{"formula": "monoclinic Rb3Ca2USe6", "sg": "C2/m", "xc": "ML-r²SCAN+rVV10", "electron effective mass m* [m₀]": 7.1}
{"formula": "orthorhombic Sr5Bi2Se2", "sg": "Pnma", "xc": "ML-DFT-HSE06", "predicted band gap [eV]": 1.09}